1L-HfS2 in contact with ZrSiSe by ML-r2SCAN+rVV10 with HSE06 band edges (remark: this method failed a lab check) -> n-type SBH 0.29 eV
monolayer antimonene on Ti(0001) by ML-r2SCAN+rVV10 with HSE06 band edges (remark: this method failed a lab check) -> n-type SBH 0.84 eV
1L-MoSSe (Se side down) in contact with Sc (0001) by ML-r2SCAN+rVV10 with HSE06 band edges (remark: this method failed a lab check) -> n-type SBH 0.68 eV
1L-phosphorene in contact with Os (0001) by ML-r2SCAN+rVV10 with HSE06 band edges (remark: this method failed a lab check) -> n-type SBH 0.45 eV
1L-Bi2Te3 in contact with Zr (0001) by ML-r2SCAN+rVV10 with HSE06 band edges (remark: this method failed a lab check) -> n-type SBH -0.64 eV
monolayer BiOI on In(001) by ML-r2SCAN+rVV10 with HSE06 band edges (remark: this method failed a lab check) -> n-type SBH -0.42 eV
1L-GeS in contact with Ru (11-20) by ML-r2SCAN+rVV10 with HSE06 band edges (remark: this method failed a lab check) -> n-type SBH 0.91 eV
1L-BiOBr in contact with Rh (100) by ML-r2SCAN+rVV10 with HSE06 band edges (remark: this method failed a lab check) -> n-type SBH -0.38 eV
1L-Bi2Te3 in contact with Au (110) by ML-r2SCAN+rVV10 with HSE06 band edges (remark: this method failed a lab check) -> n-type SBH -0.67 eV
1L-MoSSe (S side down) in contact with Tl (10-10) by ML-r2SCAN+rVV10 with HSE06 band edges (remark: this method failed a lab check) -> n-type SBH 0.18 eV
1L-GaSe in contact with TiTe2 by ML-r2SCAN+rVV10 with HSE06 band edges (remark: this method failed a lab check) -> n-type SBH 1.58 eV
1L-antimonene in contact with Ru (11-20) by ML-r2SCAN+rVV10 with HSE06 band edges (remark: this method failed a lab check) -> n-type SBH 1.01 eV
1L-MoSSe (S side down) in contact with Nb (110) by ML-r2SCAN+rVV10 with HSE06 band edges (remark: this method failed a lab check) -> n-type SBH 0.66 eV
1L-SnS in contact with TiSe2 by ML-r2SCAN+rVV10 with HSE06 band edges (remark: this method failed a lab check) -> n-type SBH 1.88 eV
1L-MoSi2N4 in contact with Ga (010) by ML-r2SCAN+rVV10 with HSE06 band edges (remark: this method failed a lab check) -> n-type SBH 0.79 eV
1L-WSe2 in contact with TiSe2 by ML-r2SCAN+rVV10 with HSE06 band edges (remark: this method failed a lab check) -> n-type SBH 1.80 eV
1L-MoS2 in contact with WSi2 (110) by ML-r2SCAN+rVV10 with HSE06 band edges (remark: this method failed a lab check) -> n-type SBH 0.50 eV
1L-TiS3 in contact with Bi (0001) by ML-r2SCAN+rVV10 with HSE06 band edges (remark: this method failed a lab check) -> n-type SBH 0.24 eV
1L-PdS2 in contact with RhTe2 by ML-r2SCAN+rVV10 with HSE06 band edges (remark: this method failed a lab check) -> n-type SBH 0.96 eV
1L-GaS in contact with TaN (100) by ML-r2SCAN+rVV10 with HSE06 band edges (remark: this method failed a lab check) -> n-type SBH 0.68 eV
1L-MoS2 in contact with TaC (100) by ML-r2SCAN+rVV10 with HSE06 band edges (remark: this method failed a lab check) -> n-type SBH 0.20 eV
1L-MoSSe (S side down) in contact with Ti (0001) by ML-r2SCAN+rVV10 with HSE06 band edges (remark: this method failed a lab check) -> n-type SBH 0.80 eV
1L-SnS2 in contact with Pt (110) by ML-r2SCAN+rVV10 with HSE06 band edges (remark: this method failed a lab check) -> n-type SBH 0.34 eV
monolayer MoTe2 on PtTe2 by ML-r2SCAN+rVV10 with HSE06 band edges (remark: this method failed a lab check) -> n-type SBH 0.62 eV
1L-BiOI in contact with Ni (111) by ML-r2SCAN+rVV10 with HSE06 band edges (remark: this method failed a lab check) -> n-type SBH -0.56 eV
1L-GeS in contact with Pd (110) by ML-r2SCAN+rVV10 with HSE06 band edges (remark: this method failed a lab check) -> n-type SBH 1.14 eV
monolayer MoSSe (S side down) on TaN(110) by ML-r2SCAN+rVV10 with HSE06 band edges (remark: this method failed a lab check) -> n-type SBH 0.52 eV
monolayer Bi2Te3 on Sc(10-10) by ML-r2SCAN+rVV10 with HSE06 band edges (remark: this method failed a lab check) -> n-type SBH -0.53 eV
monolayer PtSe2 on TiN(110) by ML-r2SCAN+rVV10 with HSE06 band edges (remark: this method failed a lab check) -> n-type SBH 0.80 eV
1L-BiOI in contact with TaC (100) by ML-r2SCAN+rVV10 with HSE06 band edges (remark: this method failed a lab check) -> n-type SBH -0.61 eV
1L-MoSSe (Se side down) in contact with Pb (100) by ML-r2SCAN+rVV10 with HSE06 band edges (remark: this method failed a lab check) -> n-type SBH 0.64 eV
monolayer WSe2 on Ru(10-10) by ML-r2SCAN+rVV10 with HSE06 band edges (remark: this method failed a lab check) -> n-type SBH 0.85 eV